{"formula": "PtTe2Se2", "sg": "Fmmm", "xc": "ML-r²SCAN+rVV10", "formation enthalpy [eV per atom]": -0.13}
{"formula": "a-Te49S31Lu20", "xc": "ML-r2SCAN", "remark": "a learned potential made the glass", "static dielectric constant": 23.5}